Rough figures, taken from calculations and perturbed at random.

Approximate r2SCAN with hybrid band edges puts the electron injection barrier for the a-Ti₀.₇Ta₀.₃O₁.₅₆N₀.₃₉/GaN heterojunction (remark: a learned potential made the glass; this method failed a lab check: barrier for electrons) at 1.07 eV.
Entry for WIr on Si(111) (remark: this method failed its lab check): approximate r2SCAN with HSE06 band edges E_c − E_F at the interface = -0.2 eV.
Here the E_c − E_F at the interface for Ir on ZnSe(001) (remark: this method failed a lab check: a barrier's change between two contacts on one III–V crystal; this method failed a lab check: a barrier's change between two nitrides or other such compounds on Si or Ge) is given by approximate r2SCAN with HSE06 band edges as 1.66 eV.
Evaluating the E_c − E_F at the interface for IrSn2 on GaN(0001) (remark: this method failed its lab check) with approximate r2SCAN with HSE06 band edges gives 0.35 eV.
